# Learned estimates of DFT results (not first-principles results)

orthorhombic SrHo2ZnO5 [Pnma, orthorhombic] | ML-r2SCAN meta-GGA | mean electron mass: 0.72 m_e
triclinic AlTiW2O8 [P-1, triclinic] | ML-r²SCAN+U | mean electron mass: 4.1 m_e